Output of a DFT surrogate:

crystal, theory, Gibbs energy of GB segregation [eV]
Bi in Rh at 900 K, ML-DFT (r2SCAN), -0.91